Estimates for ideal, clean interfaces

| Crystal | Functional | Remark | Work of separation (WoS) [J/m²] |
|---|---|---|---|
| hexagonal Nb5N6(10-12)/monoclinic Ag2ZnSiO4(010) interface | ML-predicted r²SCAN+rVV10 | this method failed a lab check: work of separation | 2.1 |